Estimates, from a fitted model

ML-estimated volume modulus [gigapascals]:
MgZrCrC (magnesium zirconium chromium carbide) [#194] | 120
TiFeMo | 200
LiTc3BrO9 | 30
Sr2FeReO6 (strontium iron rhenium oxide) | 170
Cr2GeN | 170
Na5ReSe6 (sodium rhenium selenide) | 23
Na2KAlF6 (sodium potassium aluminum fluoride) | 47
FeAlCu2 | 130
Mn(GeO3)2 | 220
Ge2AlSe | 39
ScCr6Si6 (scandium chromium silicide) | 150
KPd2Br5 (potassium palladium bromide) | 15
CsAlGeO4 | 46
Tb3Cu4B4 | 120
Zr3Si0.87Ge0.13C2 [#194] | 170
Mn3Ga2(SiO4)3 | 170
Mn0.0612Cu0.9588O2 (manganese copper oxide) | 67
GaNiO2 (gallium nickel oxide) | 190
Cu0.94Co0.06BiSeO | 80
Ta0.75V0.25Si (tantalum vanadium silicide) | 210
AlCoO3 (aluminum cobalt oxide) | 240
Na2OsN4 (sodium osmium nitride) | 43
fcc RuH | 260
YbCr4Sb12 (ytterbium chromium antimonide) | 73
HfAu0.71Hg1.29 [P-62m] | 130
Se3Sb | 20
ScAgSe2 (scandium silver selenide) | 61
YSi2P2 | 80
Zn3As3Rh | 90
V4GaTe8 | 56
Mo3Sb5.6Te1.4 | 110
BaBiO2Br | 40